Estimates from a network trained on simulations for materials that may not exist:

* stannite Ag2ZnSnS4: ML-HSE06 clamped-ion dielectric permittivity ε(∞) 6.05
* RbWPO4 (P21, monoclinic): ML-HSE06 clamped-ion dielectric permittivity ε(∞) 3.32
* ZrGeTe3 (Fdd2): ML-HSE06 clamped-ion dielectric permittivity ε(∞) 15.6
* AgInSnSe4 (I-4, tetragonal): ML-r2SCAN and r2SCAN+rVV10 clamped-ion dielectric permittivity ε(∞) 7.62